Estimated by a model fitted to DFT

crystal & theory & remark & work of separation W$_{sep}$ [J/m^2] \\
\hline
I-42d CuAlTe2(110) on Fm-3m KI(100) & surrogate r²SCAN+rVV10 & - & 0.24 \\
hexagonal YCu$_5$(10-10)/hexagonal TaB$_2$(10-11) & surrogate r²SCAN+rVV10 & - & 2.81 \\
orthorhombic Mo$_2$C(111)/fcc Pd(111) & surrogate r²SCAN+rVV10 & - & 4.21 \\
hexagonal Pt$_2$Si$_3$(10-10)/cubic LuRh$_2$(100) & surrogate r²SCAN+rVV10 & - & 3.72 \\
orthorhombic Bi$_2$SiO$_5$(100)/tetragonal SnO(001) & surrogate r²SCAN+rVV10 & - & 0.51 \\
cubic Ir(100)/orthorhombic Ru$_2$Si(100) & surrogate r²SCAN+rVV10 & - & 5.71 \\
Fm-3m Pt(110) on I4/mmm Ba2HfS4(001) & surrogate r²SCAN+rVV10 & this method failed a lab check: work of separation & 1.76 \\
Pm-3m Pd3Sn(110) on P63/mcm Hf5Si3(10-10) & surrogate r²SCAN+rVV10 & - & 4.5 \\
cubic Nb$_3$Sn(100)/tetragonal ZrSiSe(001) & surrogate r²SCAN+rVV10 & - & 1.74 \\
fcc Cu(100)/hexagonal NbN(10-12) & surrogate r²SCAN+rVV10 & - & 3.36 \\
L12 ThRh$_3$(111)/loellingite FeAs$_2$(010) & surrogate r²SCAN+rVV10 & this method failed a lab check: work of separation & 3.37 \\
rhombohedral Ca$_2$AsI(0001)/trigonal CaCd$_2$As$_2$(0001) & surrogate r²SCAN+rVV10 & - & 0.24 \\